Rough figures, taken from calculations and perturbed at random.

The E(+/0) - E_VBM that approximate HSE06 assigns to an oxygen vacancy in monoclinic zirconium dioxide (P21/c, monoclinic) is 3.54 eV.
The approximate r2SCAN number for the E(+/0) - E_VBM of a hydrogen interstitial defect next to a substitutional yttrium impurity at the hafnium site in ferroelectric orthorhombic hafnia is about -0.42 eV.
Approximate r2SCAN puts the E(0/−) - E_VBM for Ga on Si's site next to Mg on Si's site in α-quartz SiO2 (P3221) at 1.9 eV.
With approximate r2SCAN, the E(+/2−) - E_VBM for a substitutional tantalum impurity at the hafnium site next to a substitutional fluorine impurity at the oxygen site in HZO (Pc, monoclinic, ordered mixed crystal) is 3.76 eV.
As for O vacancy in HfO2 (Pca21), the E(−/2−) - E_VBM with approximate r2SCAN comes out at about 4.43 eV.
What does approximate r2SCAN give for the E(0/−) - E_VBM of the beryllium–vacancy pair in diamond (carbon)? about 1.26 eV.
Going by approximate HSE06, the E(2+/+) - E_VBM for Ba on Hf's site next to Nb on Hf's site in monoclinic HfO2 (P21/c) (remark: the host may rearrange around Ba_Hf–Nb_Hf(+2); a lower state of Ba_Hf–Nb_Hf(+2) may be missing; the host may rearrange around Ba_Hf–Nb_Hf(+1)) should be 0.42 eV.
Modelling B on Si's site next to B on Si's site in diamond cubic Si (Fd-3m) with approximate HSE06, one finds that the E(0/2−) - E_VBM is about 0.1 eV.
Note that the approximate PBE0 E(2−/3−) - E_VBM for interstitial oxygen next to a substitutional titanium impurity at the zirconium site in m-zirconium dioxide (remark: the host may rearrange around Ti_Zr–O_i(-3)) is about 4.5 eV.
Approximate HSE06 | interstitial oxygen next to a substitutional hafnium impurity at the zirconium site in monoclinic zirconium dioxide (P21/c, monoclinic) | E(2+/0) - E_VBM | about 1.5 eV
Modelling C on O's site next to a vacancy of O in α-Al2O3 (R-3c) with approximate HSE06, one finds that the E(2+/+) - E_VBM is about 3.2 eV.
Approximate PBE0 | a substitutional arsenic impurity at the silicon site in low quartz (silica) | E(+/−) - E_VBM | 4.9 eV
Turning to interstitial oxygen next to a substitutional titanium impurity at the gallium site in beta-gallium(III) oxide, the approximate PBE0 E(+/−) - E_VBM amounts to 2.9 eV.
Note on interstitial nitrogen next to a substitutional gallium impurity at the aluminum site in aluminum nitride: E(0/−) - E_VBM with approximate PBE0 is 2.74 eV.
Approximate r2SCAN E(+/0) - E_VBM for interstitial oxygen next to interstitial oxygen in c-indium(III) oxide: 0.6 eV.
